* BL FeBr2: ML-r2SCAN+rVV10 (remark: this method failed a lab check) interlayer separation energy 0.214 J m-2